Machine-learning estimates for materials that may not exist (not simulated directly).

With ML-r2SCAN with hybrid band edges, we obtain for amorphous LaYO3 on 4H-SiC (remark: a learned potential made the glass; this method failed a lab check) a conduction band offset (CBO, LaYO₃ relative to 4H-SiC) of 0.0 eV.